Estimated by a model fitted to DFT

surrogate HSE06 run on 3C-SiC (space group F-43m), In at a C site beside substitutional C on the Si sublattice finished: energy released by the reaction C_Si(0) + In_C(0) → C_Si–In_C(0) = 2.26 eV